# Surrogate-model predictions for materials that may not exist (not calculations)

Formula & Symmetry & System & Functional & Antisite pair formation energy (nearby sites) [eV] \\
\hline
Hf$_3$AlP & Pm$\bar{3}$m, no. 221 & Al–Hf antisite pair, charge: 0 & ML-DFT-r2SCAN & 1.2 \\
SmAg4Cd & F-43m & Sm and Cd on each other's sites, charge: 0 & ML-DFT-r2SCAN & 0.7 \\
BiIrF$_6$ & R$\bar{3}$, no. 148 & Ir–Bi antisite pair, charge: 0 & ML-DFT-r2SCAN & 1.7 \\
Cu$_2$MgSiS$_4$ & Pnma, no. 62 & Cu–Mg antisite pair, charge: 0 & ML-DFT-r2SCAN & 0.4 \\